ML-r²SCAN gives Zn2Ag4Mg5 [P-1, triclinic] a predicted bandgap energy of 0.0 eV.
ML-r²SCAN gives In5KP2Se4S9 [C2, monoclinic] a predicted bandgap energy of 2.2 eV.
ML-r²SCAN predicts that InNi3La4 [R-3m, rhombohedral] has a predicted bandgap energy of 0.0 eV.
ML-r²SCAN predicts that Sc2Mn2Ge2C [I4/mmm] has a predicted bandgap energy of 0.0 eV.
ML-r²SCAN predicts that Rh3MnY2 [R-3m, rhombohedral] has a predicted bandgap energy of 0.0 eV.
ML-r²SCAN gives Sn4PdNi3Ca2 [P-4m2, tetragonal] a predicted bandgap energy of 0.0 eV.
ML-r2SCAN+rVV10 predicts that C14H12N2NiO4 [P21/c] has a predicted bandgap energy of 2.3 eV.
ML-r²SCAN gives Mg3Cs6SiGe14 [I-42m, tetragonal] a predicted bandgap energy of 1.3 eV.